Estimates for ideal, clean interfaces

I4/mmm Ca4As2O(001) on Fm-3m Tl2PtCl6(100) by surrogate r²SCAN+rVV10 → interface separation energy 0.48 J m-2
Cmcm HfSi2(001) on R-3m GaGeTe(0001) by surrogate r²SCAN+rVV10 (remark: this method failed a lab check: work of separation) → interface separation energy 0.4 J m-2